Machine-learning estimates for known or invented materials (not calculations)

At the ML-r2SCAN+U level, a neutral Ta-site vacancy in CoTa2O6 (cobalt tantalate) in P42/mnm, no. 136 (Ta-rich chemical potentials) shows a total magnetic moment change ΔM of 1.39 Bohr magnetons.
At the ML-r2SCAN+rVV10 level, CrSe8Ta3 in P-6m2, no. 187 shows a N(E_F) of 0.341 per eV per atom.